These calculated values have been blurred a little, so none is exact

approximate HSE06 gives a nearest-neighbor pair of an extra, interstitial N atom and Si on the Hf site in monoclinic HfO2 a transition level above valence band (+1/-1) of 2.36 eV.